Surrogate-model predictions

| formula | symmetry | system | functional | result |
|---|---|---|---|---|
| monoclinic hafnium dioxide | - | H–B complex (H(i)–B(Hf)) | ML-estimated hybrid DFT (HSE06) | binding energy (positive if they attract) (B_Hf(0) + H_i(+1) → B_Hf–H_i(+1)) 1.03 eV |
| α-gallium(III) nitride | - | Zn–Hf complex (ZnGa–HfGa) | estimated hybrid DFT (HSE06) | binding energy (positive if they attract) (between neutral defects) 3.43 eV |
| diamond cubic elemental silicon | - | substitutional vanadium atom paired with a substitutional Au atom | ML-predicted hybrid DFT (HSE06) | binding energy (positive if they attract) (Au_Si(-1) + vanadium_Si(0) → Au_Si–vanadium_Si(-1)) 1.33 eV |
| α-aluminium oxide | - | K–Ga complex (K(i)–Ga(Al)) | estimated hybrid DFT (HSE06) | binding energy (positive if they attract) (Ga_Al(-2) + K_i(+1) → Ga_Al–K_i(-1)) 1.68 eV |
| 4H-carborundum | - | Be–P complex (Be(i)–P(C)) | surrogate hybrid DFT (HSE06) | binding energy (positive if they attract) (between neutral defects) 0.34 eV |
| zinc-blende gallium(III) arsenide | - | Na–Ag complex (Na(i)–Ag(Ga)) | estimated hybrid DFT (HSE06) | binding energy (positive if they attract) (between neutral defects) 1.65 eV |
| cubic yttrium(III) oxide | #206 | Ni–Li complex (NiY–LiY) | estimated hybrid DFT (HSE06) | binding energy (positive if they attract) (Li_Y(-2) + Ni_Y(0) → Li_Y–Ni_Y(-2)) 0.46 eV |
| rutile SnO2 | P42/mnm | Si on Sn's site next to interstitial F | ML-estimated hybrid DFT (HSE06) | binding energy (positive if they attract) (Fermi level at the valence band's top) 0.46 eV |
| HfZrO4 (hafnium zirconate) | #7 | Sr–Be complex (SrHf–BeHf), ordered mixed crystal | ML-hybrid DFT (HSE06) | binding energy (positive if they attract) (between neutral defects) 2.07 eV |
| InGaZnO4 (indium gallium zinc oxide) | #10 | vacancy–Cd complex (VZn–CdGa), ordered mixed crystal | ML-predicted hybrid DFT (HSE06) | binding energy (positive if they attract) (Cd_Ga(-1) + v_Zn(+1) → Cd_Ga–v_Zn(0)) 0.74 eV |
| wurtzite zinc(II) oxide | - | vacancy–Ta complex (VO–TaZn) | estimated hybrid DFT (HSE06) | binding energy (positive if they attract) (Fermi level at the valence band's top) -2.39 eV |
| alpha-quartz SiO2 | P3221 | P on O's site next to interstitial Na | surrogate hybrid DFT (HSE06) | binding energy (positive if they attract) (Fermi level at the conduction band's bottom) 0.33 eV |
| bixbyite indium sesquioxide | #206 | Li–N complex (Li(i)–N(O)) | ML-estimated hybrid DFT (HSE06) | binding energy (positive if they attract) (between neutral defects) 1.19 eV |
| B1 magnesia | - | Li–C complex (LiMg–CO) | ML-predicted hybrid DFT (HSE06) | binding energy (positive if they attract) (C_O(+6) + Li_Mg(-1) → C_O–Li_Mg(+5)) 3.56 eV |
| beta-Si3N4 | P63/m | Ga on N's site next to interstitial O | ML-hybrid DFT (HSE06) | binding energy (positive if they attract) (Ga_N(+1) + O_i(0) → Ga_N–O_i(+1)) 2.7 eV |
| m-zirconium oxide | - | Se–Sc complex (SeO–ScZr) | surrogate hybrid DFT (HSE06) | binding energy (positive if they attract) (Sc_Zr(0) + Se_O(+4) → Sc_Zr–Se_O(+4)) 1.13 eV |